Estimated by a model fitted to DFT

* P63/mcm Y5Ge3(0001) on Cmc21 Ag5SbS4(110): ML-estimated r2SCAN+rVV10 (remark: this method failed a lab check: work of separation) interface separation energy 2.5 J m-2
* Re(0001) on ZrSiO$_4$(101): ML-estimated r2SCAN+rVV10 (remark: this method failed a lab check: a work of adhesion's change between two substrates) work of interfacial separation per unit area 1.3 J m-2
* tetragonal Pt$_2$Si(112)/hexagonal MoS$_2$(0001) stack: ML-estimated r2SCAN+rVV10 (remark: this method failed a lab check: work of separation) interface separation energy 0.7 J m-2
* Pd(001) on LiYF4(112) (scheelite structure): ML-estimated r2SCAN+rVV10 (remark: this method failed a lab check: a work of adhesion's change between two substrates) work of interfacial separation per unit area 0.5 J m-2
* MgCu2-type YNi$_2$(111)/CsCl-type TiTc(110) stack: ML-estimated r2SCAN+rVV10 interface separation energy 3.4 J m-2
* P42/mnm RuO2(110) on I-42d CuPN2(101): ML-estimated r2SCAN+rVV10 (remark: this method failed a lab check: work of separation) interface separation energy 1.2 J m-2
* P4/nmm HfSiS(001) on R-3c Al2O3(01-12): ML-estimated r2SCAN+rVV10 (remark: this method failed a lab check: work of separation) interface separation energy 1 J m-2
* orthorhombic BaAg$_2$(112)/B2 YbIn(110) stack: ML-estimated r2SCAN+rVV10 interface separation energy 1.4 J m-2